Machine-learning estimates, not calculations

At the ML-predicted r2SCAN+rVV10 level, Fm-3m SrO(100) on R-3m Ba2NF(10-14) shows a work of separation of 0.51 J/m2.

At the ML-predicted r2SCAN+rVV10 level, Pm-3m TiRe(100) on Pn-3m SiC2N4(100) (remark: this method failed a lab check: work of separation) shows a work of separation of 2.17 J/m2.

At the ML-predicted r2SCAN+rVV10 level, the YRh$_2$(111)/Nb$_3$B$_2$(111) interface shows a work of separation of 3.93 J/m2.

At the ML-predicted r2SCAN+rVV10 level, the MgSiN$_2$(010)/Bi$_2$Te$_2$Se(0001) interface shows a work of separation of 0.4 J/m2.